Surrogate-model predictions

- MgO in Fm-3m, mobile interstitial Re with charge +2, rock-salt: surrogate r2SCAN migration energy 1.32 eV
- SrTiO3 in I4/mcm, Ta interstitial carrying total charge +2, tetragonal: ML-estimated r2SCAN energy barrier for diffusion (excluding formation) 1.85 eV
- Ge in Fd-3m, Cr_Ge–V_Ge pair [+1], diamond-cubic: estimated r2SCAN energy barrier for diffusion (excluding formation) 1.05 eV
- cuprite Cu2O, +3 state of Al on interstitial sites: surrogate HSE06 migration barrier 0.79 eV
- HfSiO4 in I41/amd, S on the O site paired with a O vacancy with charge +1, zircon-type: ML-estimated r2SCAN migration barrier 3.44 eV
- HfO2, mobile interstitial Si with charge 0, monoclinic: ML-predicted r2SCAN migration barrier 2.15 eV
- TiO2 in I41/amd, +2 state of Hf(i), anatase: ML-predicted r2SCAN migration barrier 1.59 eV
- Al2O3 in C2/m, Cu interstitial in charge state 0, θ-phase: ML-predicted r2SCAN migration barrier 0.15 eV
- LaAlO3, Au atom at an interstitial site in the -1 charge state, rhombohedral: estimated r2SCAN activation energy for migration 1.11 eV
- GaAs, S on interstitial sites carrying total charge +1, zinc-blende: ML-estimated r2SCAN energy barrier for diffusion (excluding formation) 1.06 eV
- ZnSe in F-43m, Bi interstitial [+1], zinc-blende: ML-estimated r2SCAN energy barrier for diffusion (excluding formation) 0.9 eV
- ZnS in F-43m, vacancy-mediated Ti diffusion, zinc-blende, on Zn's site, paired with a vacancy of Zn, charge 0: surrogate HSE06 long-range migration barrier 1.53 eV
- silicon, Pd(i) in charge state +2: ML-r2SCAN activation energy for migration 0.6 eV
- CaF2, interstitially diffusing Nb, q = +3, fluorite-type: estimated r2SCAN rate-limiting migration barrier 2.38 eV
- ZrO2 in P42/nmc, Ta migration by the interstitial mechanism, tetragonal, charge +5: estimated r2SCAN diffusion barrier 2.86 eV
- LiTaO3, +4 state of Hf atom at an interstitial site, rhombohedral: ML-predicted HSE06 kinetic barrier to long-range diffusion 3.48 eV
- MoS2, diffusing H interstitials, q = -1, bulk 2H: surrogate r2SCAN hopping barrier for long-range diffusion 1.06 eV
- ZnO, interstitial Mo atoms, q = +6, wurtzite: surrogate r2SCAN rate-limiting migration barrier 1.87 eV
- hcp Co, As substituting Co and migrating via a Co vacancy: ML-estimated r2SCAN migration energy 0.79 eV
- C in Fd-3m, Be_i in charge state +2, diamond-cubic: ML-predicted HSE06 migration barrier 1.25 eV
- zinc-blende AlAs, +2 state of W interstitial: ML-r2SCAN migration energy 1.41 eV
- AlN, Mo_Al–V_Al complex with charge 0, wurtzite: estimated HSE06 activation energy for migration 3.16 eV
- GaP in F-43m, -1 state of mobile interstitial As, zinc-blende: surrogate r2SCAN migration enthalpy 0.84 eV
- SiGe, Co on interstitial sites with charge 0, ordered zinc-blende: ML-predicted r2SCAN migration barrier 0.42 eV
- bixbyite Y2O3, vacancy-assisted P on O sites (with V_O) in the +1 charge state: ML-r2SCAN migration barrier 2.17 eV
- BeO in P63mc, Sb on interstitial sites in charge state 0, wurtzite: ML-HSE06 migration barrier 1.38 eV
- SiC, Re on interstitial sites with charge +1, 4H: estimated HSE06 migration barrier 3.18 eV
- TaC, Si_Ta–V_Ta pair, rock-salt: estimated r2SCAN energy barrier for diffusion (excluding formation) 4.64 eV
- Si2N2O in Cmc21, interstitial manganese diffusion, orthorhombic, charge +1: ML-predicted r2SCAN migration barrier 0.34 eV
- InP, 0 state of the interstitial Ge atom, zinc-blende: ML-predicted r2SCAN migration barrier 0.83 eV
- ZrSiO4, interstitial Al atom [+1], zircon-type: surrogate HSE06 activation energy for migration 1.31 eV
- cubic BN, interstitial Ge atoms [+4]: ML-HSE06 rate-limiting migration barrier 3.53 eV